Values estimated by a neural network for materials that may not exist (not calculations).

| formula | functional | remark | valence-band offset (first layer minus the second layer) [eV] |
|---|---|---|---|
| MgS₀.₁₂₅Se₀.₀₆₂₅Te₀.₈₁₂₅/HgₓCd₁₋ₓTe (x = 0.25), coherently strained to (001)-oriented Zn₀.₃₇₅Cd₀.₆₂₅Te | ML-HSE06 with spin–orbit coupling | this method failed a lab check | -0.91 |
| Al0.125Ga0.875As/MgS0.875Te0.125 on AlP(110) | ML-HSE06 with spin–orbit coupling | this method failed a lab check | 1.66 |
| In₀.₃₁₂₅Ga₀.₆₈₇₅As₀.₇₅Sb₀.₂₅/Si₁₋ₓGeₓ (x = 0.09375), coherently strained to (110)-oriented Ge | ML-HSE06 with spin–orbit coupling | this method failed a lab check | 0.55 |
| In₀.₀₆₂₅Ga₀.₉₃₇₅As₀.₆₈₇₅Sb₀.₃₁₂₅/Ge, coherently strained to (001)-oriented GaAs₀.₅₆₂₅P₀.₄₃₇₅ | ML-HSE06 with spin–orbit coupling | this method failed a lab check | -0.09 |
| In0.4375Al0.125Ga0.4375As/In0.25Al0.75As on Zn0.1875Mg0.8125S(001) | ML-HSE06 with spin–orbit coupling | this method failed a lab check | 0.40 |
| Zn₀.₀₆₂₅Mg₀.₉₃₇₅S₀.₄₃₇₅Te₀.₅₆₂₅/ZnSe₁₋ₓTeₓ (x = 0.9375), coherently strained to (001)-oriented ZnTe | ML-HSE06 with spin–orbit coupling | this method failed a lab check | -0.87 |
| InₓGa₁₋ₓAs (x = 0.375)/AlAs₁₋ₓSbₓ (x = 0.6875), coherently strained to (001)-oriented GaAs₀.₅Sb₀.₅ | ML-HSE06 with spin–orbit coupling | this method failed a lab check | -0.15 |
| InₓGa₁₋ₓAs (x = 0.8125)/AlₓGa₁₋ₓSb (x = 0.1875), coherently strained to (001)-oriented InP | ML-HSE06 with spin–orbit coupling | this method failed a lab check | -0.68 |
| CdS₁₋ₓTeₓ (x = 0.25)/InₓAl₁₋ₓSb (x = 0.125), coherently strained to (001)-oriented ZnTe | ML-HSE06 with spin–orbit coupling | this method failed a lab check | -1.17 |
| AlₓGa₁₋ₓAs (x = 0.0625)/In₀.₃₁₂₅Ga₀.₆₈₇₅As₀.₅P₀.₅, coherently strained to (001)-oriented AlAs | ML-HSE06 with spin–orbit coupling | this method failed a lab check | 0.15 |
| InₓGa₁₋ₓP (x = 0.5625)/AlAs₁₋ₓPₓ (x = 0.1875), coherently strained to (110)-oriented GaAs | ML-HSE06 with spin–orbit coupling | this method failed a lab check | 0.19 |
| Zn0.4375Cd0.5625Se/In0.875Ga0.125As0.625Sb0.375 on InP(001) | ML-HSE06 with spin–orbit coupling | this method failed a lab check | -1.40 |
| In0.5625Ga0.4375P/GaAs0.3125P0.6875 on InAs(001) | ML-HSE06 with spin–orbit coupling | this method failed a lab check | -0.28 |
| Hg0.3125Mg0.6875S/Si0.71875Ge0.25Sn0.03125 on GaAs(001) | ML-HSE06 with spin–orbit coupling | this method failed a lab check | -1.65 |
| GaAs/In₀.₁₂₅Al₀.₇₅Ga₀.₁₂₅As₀.₆₂₅P₀.₃₇₅, coherently strained to (001)-oriented Ge | ML-HSE06 with spin–orbit coupling | this method failed a lab check | 0.56 |
| AlAs₁₋ₓPₓ (x = 0.125)/Ge, coherently strained to (001)-oriented Si₀.₈₇₅Sn₀.₁₂₅ | ML-HSE06 with spin–orbit coupling | this method failed a lab check | -1.29 |
| In₀.₈₁₂₅Ga₀.₁₈₇₅As₀.₉₃₇₅P₀.₀₆₂₅/Si₀.₄₆₈₇₅Ge₀.₄₀₆₂₅Sn₀.₁₂₅, coherently strained to (001)-oriented InP | ML-HSE06 with spin–orbit coupling | this method failed a lab check | -0.31 |
| In0.125Al0.5625Ga0.3125N/GaN on In0.3125Al0.6875N(0001) | ML-HSE06 with spin–orbit coupling | this method failed a lab check | -0.25 |
| Si₁₋ₓGeₓ (x = 0.71875)/InₓGa₁₋ₓP (x = 0.6875), coherently strained to (001)-oriented In₀.₆₂₅Al₀.₃₇₅P | ML-HSE06 with spin–orbit coupling | this method failed a lab check | 0.80 |
| Si₁₋ₓGeₓ (x = 0.90625)/Si₁₋ₓGeₓ (x = 0.34375), coherently strained to (001)-oriented Si | ML-HSE06 with spin–orbit coupling | this method failed a lab check | 0.59 |
| In0.5625Ga0.4375P0.9375Sb0.0625/AlAs0.8125P0.1875 on GaAs(110) | ML-HSE06 with spin–orbit coupling | this method failed a lab check | 0.44 |
| In₀.₀₆₂₅Al₀.₉₃₇₅As₀.₆₂₅Sb₀.₃₇₅/In₀.₇₅Al₀.₂₅As₀.₈₁₂₅P₀.₁₈₇₅, coherently strained to (001)-oriented InP | ML-HSE06 with spin–orbit coupling | this method failed a lab check | 0.12 |
| InAs₁₋ₓSbₓ (x = 0.0625)/AlP₁₋ₓSbₓ (x = 0.625), coherently strained to (001)-oriented AlAs₀.₃₇₅Sb₀.₆₂₅ | ML-HSE06 with spin–orbit coupling | this method failed a lab check | 0.14 |
| In₀.₁₈₇₅Ga₀.₈₁₂₅As₀.₂₅P₀.₅₆₂₅Sb₀.₁₈₇₅/InₓAl₁₋ₓAs (x = 0.0625), coherently strained to (110)-oriented InP | ML-HSE06 with spin–orbit coupling | this method failed a lab check | 0.49 |